# A fitted model's guesses for real and hypothetical materials

When Fr$_{3}$N$_{4}$H$_{12}$F$_{3}$ (space group I$\bar{4}$3d) is calculated with ML-r2SCAN, the highest longitudinal piezoelectric charge constant d is 3 pC/N.
We ran ML-r2SCAN+rVV10 and r2SCAN on HgNa$_{2}$SiO$_{3}$S (space group Cm) and found that its highest longitudinal piezoelectric charge constant d is 16 pC/N.
We ran ML-r2SCAN+rVV10 and r2SCAN on SO2Br2 (space group Cc) and found that its highest longitudinal piezoelectric charge constant d is 18 pC/N.
We ran ML-r2SCAN on AgSc$_{3}$SiS$_{7}$ (space group P6$_{3}$) and found that its highest longitudinal piezoelectric charge constant d is 30 pC/N.
When ZrF2 (space group R3m) is calculated with ML-r2SCAN+rVV10 and r2SCAN, the highest longitudinal piezoelectric charge constant d is 2 pC/N.
When LaBiTeO6 (space group P312) is calculated with ML-r2SCAN, the highest longitudinal piezoelectric charge constant d is 8 pC/N.
We ran ML-r2SCAN+rVV10 and r2SCAN on ClOF$_{3}$ (chlorine trifluoride oxide) (space group P2$_{1}$2$_{1}$2$_{1}$) and found that its highest longitudinal piezoelectric charge constant d is 3 pC/N.
We ran ML-r2SCAN+U and HSE06 on MnBi$_{2}$SrO$_{6}$ (space group R3) and found that its highest longitudinal piezoelectric charge constant d is 72 pC/N.
When MgHg2Be2Se5 (space group I-4m2) is calculated with ML-r2SCAN+rVV10 and r2SCAN, the highest longitudinal piezoelectric charge constant d is 5 pC/N.
We ran ML-r2SCAN+rVV10 and r2SCAN on GaYSe$_{2}$ (space group Cm) and found that its highest longitudinal piezoelectric charge constant d is 7 pC/N.
We ran ML-r2SCAN+rVV10 and r2SCAN on In$_{2}$K$_{6}$Te$_{7}$S$_{2}$ (space group Pm) and found that its highest longitudinal piezoelectric charge constant d is 7 pC/N.
When MoO$_{2}$Cl$_{2}$ (molybdenum dichloride dioxide) (space group Cc) is calculated with ML-r2SCAN+rVV10 and r2SCAN, the highest longitudinal piezoelectric charge constant d is 48 pC/N.
When SrBiGaB2O7 (space group Cmm2) is calculated with ML-r2SCAN, the highest longitudinal piezoelectric charge constant d is 4 pC/N.
We ran ML-r2SCAN on BeZn$_{4}$Se$_{5}$ (space group I$\bar{4}$) and found that its highest longitudinal piezoelectric charge constant d is 1 pC/N.
When Zn3MgSe4 (space group P3m1) is calculated with ML-r2SCAN and HSE06, the highest longitudinal piezoelectric charge constant d is 3 pC/N.